Estimates, from a fitted model

# ML-estimated lattice constant a [Å]
Sr5Ge0.15Bi2.85 (space group P63/mcm): 9.36
Na4H4Ir (space group I4/m): 7.77
FeNiMo2.94W0.06O8 (space group P63mc): 5.682
MgPd2Bi (space group Fm-3m): 6.45
HfNiAs (space group P63/mmc): 4.278
Yb7Co4Ge12N (space group P4/m): 9.88
Tl3InO3 (space group P-3c1): 7.24
Na3Pt2O6 (space group R-3): 6.58
KRbBr2 (space group Fm-3m): 6.86
Mo4Re2Ag8 (space group R-3): 6.283
La3TlCo3 (space group P63/m): 9.40
CsTiI3 (space group P63/mmc): 8.95
Gd2InC2 (space group P4/mbm): 5.845
K2Ba(CO3)2 (space group R-3m): 6.120
Si2Mg3 (space group P4/m): 7.72
CsLa6Sb2 (space group P-62m): 6.80